These calculated values have been blurred a little, so none is exact

Within approximate HSE06, a complex of Y substituting for Hf and Y occupying one Hf site at nearest-neighbour separation in monoclinic HfO2 is found to have a -1/-2 level, VBM-referenced of 0.69 eV.
Y in place of one Zr atom beside Y replacing a Hf atom in HfZrO4 in Pc (an ordered alloy) was studied in approximate HSE06 (remark: the host may rearrange around Y_Hf–Y_Zr(+2); the host may rearrange around Y_Hf–Y_Zr(+1)), where its +2/+1 thermodynamic level (from VBM) equals 0.62 eV.
The La_Al substitutional defect as a nearest neighbour of La occupying one Al site in α-Al2O3 in R-3c was studied in approximate HSE06, where its binding energy (positive if they attract) (La_Al(+1) + La_Al(+1) → La_Al–La_Al(+2)) equals 0.15 eV.